{"compound": "tetragonal SrFe2Te4", "space_group": "I4_1/a", "system": "for T = 300 K", "method": "ML-DFT (r2SCAN)", "κ-weighted median phonon speed [km/s]": 1.34}
{"compound": "rhombohedral Ni3TlBiTe2", "space_group": "R-3m", "method": "ML-DFT (r2SCAN)", "magnitude of the spin polarization at the Fermi level [%]": 3.2}
{"compound": "rhombohedral Li2PbMnI6", "space_group": "R-3", "method": "ML-r²SCAN+U+rVV10", "ab-plane hole mass [m_e]": 1.37}
{"compound": "orthorhombic RbIrF5", "space_group": "Immm", "method": "ML-r²SCAN+U", "gap to the next-higher conduction band in the same spin channel [eV]": 1.68}
{"compound": "BaScO3", "space_group": "C2/m", "method": "ML-r²SCAN+rVV10", "hole effective mass along the c axis [m_e]": 2.65}
{"compound": "Ni12Ga3Sn", "space_group": "Pmmm", "method": "ML-DFT (r2SCAN)", "theoretical density [g/cc]": 9.4}
{"compound": "orthorhombic MnZn4In4Pd3", "space_group": "Amm2", "method": "ML-DFT (r2SCAN)", "free-carrier plasma energy without interband screening [eV]": 4.95}
{"compound": "Ba2SnBiSi", "space_group": "P21/m", "method": "ML-r²SCAN+rVV10", "interband contribution to ε2 at 3 eV": 12.3}
{"compound": "triclinic NaMg5ZnAl5Te14", "space_group": "P1", "method": "ML-DFT (r2SCAN)", "E-modulus [GPa]": 35.6}
{"compound": "GaAs0.5625P0.4375/Al0.25Ga0.75As on InP(001)", "method": "ML-HSE06 + SOC", "estimated band gap of Al0.25Ga0.75As [eV]": 1.02}
{"compound": "tetragonal BaB2C2", "space_group": "I4/mcm", "method": "ML-DFT (r2SCAN)", "Eb (electron polaron) [meV]": 32}
{"compound": "trigonal TlP3O8", "space_group": "P-3m1", "method": "ML-r²SCAN shifted to the HSE06 gap", "ideal PCE at 0.5 μm absorber thickness (direct transitions only) [%]": 0.0}